orthorhombic silver niobium sulfide Ag3NbS4 (space group Pmn21) / ML-DFT (r2SCAN) / static dielectric constant ε0: 9.6
monoclinic MgAl3Sn3BSb2O12 (space group C2/m) / ML-r2SCAN+U and HSE06 / static dielectric constant ε0: 9.5
monoclinic Li3Ca2PuV2F18 (space group C2) / ML-r2SCAN+U and HSE06 / static dielectric constant ε0: 7.4
orthorhombic AlGePI2O11 (space group Cmcm) / ML-r2SCAN and r2SCAN+rVV10 / static dielectric constant ε0: 10.7